Estimates, from a fitted model

Table. ML-estimated refractive index.
Sb<sub>3.8</sub>Ta<sub>0.2</sub>Br<sub>2</sub>O<sub>5</sub>, 2.27
SbH<sub>4</sub>MnI<sub>3</sub>, 2.26
K<sub>2</sub>SbCl<sub>5</sub>, 1.74
SrMgC2O6, 1.63
Sn<sub>6</sub>SrCl<sub>4</sub>F<sub>10</sub>, 1.85
BiLi<sub>2</sub>F<sub>5</sub>, 1.60
Fe<sub>3</sub>Na<sub>3</sub>Ge<sub>9</sub>SO<sub>26</sub>, 1.72
Co<sub>0.98</sub>Fe<sub>0.01</sub>Sn<sub>0.97</sub>In<sub>0.028</sub>Sc<sub>0.012</sub>B<sub>2</sub>O<sub>6</sub>, 1.87
Cr<sub>3</sub>Cd<sub>2</sub>K<sub>2</sub>Te<sub>12</sub>, 3.61
Na<sub>1.96</sub>K<sub>0.04</sub>O, 1.66
NiCsAsO<sub>4</sub>, 1.71
CuKH<sub>3</sub>, 2.14
Na7HoSi6P4O27, 1.57
Pb<sub>0.591</sub>Cd<sub>0.2355</sub>Ca<sub>0.0416</sub>Sr<sub>0.132</sub>F<sub>2</sub> (Fm-3m), 1.69
CuH4(BrO)2 (C2/m), 1.81
BaSnAs2, 3.56
K3Tb2V2Cl3O17, 1.69
Ca3La1.4Sc0.6H12O12, 1.67
NH<sub>4</sub>CdI<sub>3</sub> (Pnma), 1.98
Ga<sub>3</sub>Rb<sub>5</sub>Cl<sub>14</sub>, 1.58
HgH, 2.27
Tl<sub>2</sub>Mn<sub>2</sub>S<sub>3</sub>F<sub>12</sub>, 1.54
FeNaPHO<sub>5</sub>, 1.80
O<sub>12</sub>P<sub>5</sub>Pr<sub>3</sub>, 1.85
Ca3Fe3AgH12Se14, 2.44
TiRbNO<sub>5</sub>, 1.83
MnSbPO5, 1.81
Pt<sub>3</sub>Rb<sub>7</sub>Br<sub>19</sub>, 2.03
Ag<sub>3</sub>KO<sub>2</sub>, 2.27
MoAgRbO<sub>4</sub>, 1.81
CoKCl<sub>3</sub> (P6<sub>3</sub>/mmc), 1.69
HfBr4, 1.95